ML-r2SCAN+rVV10 predicts that monoclinic AuTeSeCl in P2₁/c (remark: without LO-TO splitting) has a top optical phonon of 238 cm⁻¹.
ML-r2SCAN+rVV10 predicts that MnF in P21/m (remark: without LO-TO splitting) has a top optical phonon of 381 cm⁻¹.
ML-r2SCAN+rVV10 gives tetragonal Sr₃RaSb₂O in I4mm (remark: without LO-TO splitting) a top optical phonon of 264 cm⁻¹.
ML-r²SCAN gives wurtzstannite MnCu₂GeSe₄ (remark: without LO-TO splitting) a top optical phonon of 268 cm⁻¹.
ML-r2SCANh gives rhombohedral GdGa₃Al₄O₁₂ in R32 (remark: without LO-TO splitting) a top optical phonon of 801 cm⁻¹.
ML-r2SCAN+rVV10 predicts that orthorhombic PbBi₃InSe₇ in Cmmm (remark: without LO-TO splitting) has a top optical phonon of 187 cm⁻¹.
ML-r²SCAN predicts that tetragonal Ga₃Sc₄Ge in P4̄2m (remark: without LO-TO splitting) has a top optical phonon of 268 cm⁻¹.
ML-r2SCANh predicts that triclinic PbAgKAs₂S₅ in P1̄ (remark: without LO-TO splitting) has a top optical phonon of 380 cm⁻¹.
ML-r²SCAN predicts that Y3Hf2Mg3SiBi3O18 in Pc (remark: without LO-TO splitting) has a top optical phonon of 866 cm⁻¹.
ML-r2SCAN+rVV10 gives LiNbTcBi in F-43m (remark: without LO-TO splitting) a top optical phonon of 344 cm⁻¹.
ML-r2SCAN+rVV10 gives orthorhombic MnRbI₃ in Pnma (remark: without LO-TO splitting) a top optical phonon of 174 cm⁻¹.
ML-r2SCAN+U gives triclinic Er₂CoSe₂O₁₄Te₂ in P1̄ (remark: without LO-TO splitting) a top optical phonon of 956 cm⁻¹.